CoAl2Te4 (Cm) by ML-r2SCAN meta-GGA -> maximum local magnetic moment 2.16 μB
CuNbTe2 (R-3m, rhombohedral) by ML-r2SCAN meta-GGA -> max. plasma freq. 2.62 eV
amorphous Ge0.36Si0.17Se0.3S0.17 by ML-r2SCAN+rVV10 (remark: a learned potential made the glass) -> mean bond length 2.374 Å
amorphous Co38Fe38B15Zr9 by ML-r2SCAN meta-GGA (remark: a learned potential made the glass) -> mean bond length 2.534 Å
Bi3Sn (P4_12_12, tetragonal) by ML-r2SCAN meta-GGA -> C_abs/V of a small sphere in water (400–700 nm) 8.51 μm²/μm³
KNdO2 (R-3m, rhombohedral), calculated at 300 K by ML-r2SCAN meta-GGA -> four-phonon share of heat-carrying phonon scattering in per cent 12.0
Nb12O29 (P-1, triclinic) by ML-r2SCAN+U -> mean acoustic wave velocity 4.16 km s⁻¹
Ba3Bi2O6 (I4/mmm, tetragonal) by ML-r2SCAN+U -> hole effective mass in the ab plane 0.195 m₀